Estimates, from a fitted model

ML-estimated average volume per atom [Å³]:
CuFe2P2O8 | 11.2
Rb2PdBr4 | 37
EuAgO3 | 13.3
ZrAg2Se3 | 23
SmH6C3SN2O4 | 10.9
K2Ag0.9Cu0.1Bi | 35
Ag4Zr2K6S9 | 26
NiSeO5H2 | 10.3
PtGa3Mg6Li3Se14 | 23
Ba2CuS2F2 | 21
GaN0.95O0.05 | 11.5
ScNO3F3 | 14.3
Mo0.5B0.5Ge2 | 14.8
FeHfO2 | 11.7
ZnAs5P | 22
VCrS4 | 17.4
NaLiSi2H4O6.58S0.42 | 10.8
NaNdP2S6 | 22
Fe3P2H14O15F3 [P-1] | 9.2
Mn2GaPr | 19.4
Eu12YBr19O5 | 28
ZnTe2Co | 25
EuPdS2 | 21
Zr6AlGe2 | 20
BeMnF6 | 11.6
SrNa2P2H16Se6O8 | 13.5
Y4Fe(SbS5)2 [Pbcm] | 22
Sr4Y2Ta2MnO14 | 13.4
AsS3TlZn | 24
Rb2SeO3 | 21
CsHI2F12 | 16.4
Pb2Fe2S4O15 | 12.8